formula  space group  theory  remark  result
AuCo₄Cr₂Fe₃P₆Pd₂  #31  ML-r²SCAN  -  plasma frequency 1.66 eV
MoNbO₆Ra₂  #225  ML-r²SCAN+U  without LO-TO splitting  top optical phonon 732 cm-1
glassy TaGePbTiOx (Ta:Ge:Pb:Ti = 76:11:7:6)  -  ML-r²SCAN+rVV10  a learned potential made the glass  density 7.06 g/cm³
monolayer PtTe2 on In(101)  -  ML-r²SCAN+rVV10  -  unrelaxed work of separation 0.57 J/m²
glassy Ga–Ge–Si–Te (7 at.% Ga, 18 at.% Ge, 25 at.% Si and 50 at.% Te)  -  ML-r²SCAN+D3  a learned potential made the glass  formation energy 0.02 eV/atom
AgMg(110) in contact with N-terminated Ta₂N(1̄21̄1)  -  ML-r²SCAN+rVV10  this method failed a lab check  work of separation 2.14 J/m²
Be₂CdS₃  #9  ML-r²SCAN  -  hole mass 0.86 m_e
ScHfMg2  I41/amd  ML-r²SCAN  -  phonon-limited resistivity at 300 K 43.7 μΩ cm
NiGe(001) (Pnma)/BaS(100) (Fm3̄m)  -  ML-r²SCAN+rVV10 with HSE06 band edges  this method failed a lab check  electron barrier 0.76 eV
C₂Sc₃Ta  #166  ML-PBEsol  -  phonon-limited resistivity at 300 K 38.0 μΩ cm
Ni₃PdSe₆  #146  ML-r²SCAN+D4  -  bulk modulus 94 GPa
Ag₃AsS₄(110) (Pmn2₁)/CuInSe₂(101) (I4̄2d) interface  -  ML-r²SCAN+rVV10  this method failed a lab check  work of separation 0.52 J/m²